Estimates, from a fitted model

Columns: ML-estimated band gap E_g [electron-volts]; ML-estimated formation enthalpy [eV per atom]
Cu3PTe4, 0.74 -0.09
ZnTe2Cl, 1.43 -0.58
CsMg2Bi2, 0.10 -0.50
NaSmTe2 (R-3m, rhombohedral), 2.03 -1.51
Sr3In2(AsO4)4, 3.76 -2.17
GdCdTeO, 1.92 -2.02
Eu2CuTe3, 1.14 -1.35
BaYAgS3 (Cmcm, orthorhombic), 2.64 -1.89
Sr0.98Ba0.02SnO3, 4.22 -2.60
MgGa0.8In0.2AlS4, 3.63 -1.30
Cu3NbS3.95Se0.05, 2.58 -0.71
Ba3Zr2Al6Si3Se22, 2.47 -1.27
Co0.9Fe0.1F2, 5.04 -2.34
Sr3N2, 0.99 -0.70
Sr3MnTeO6, 2.78 -2.53
Ba2CeO4, 3.76 -3.36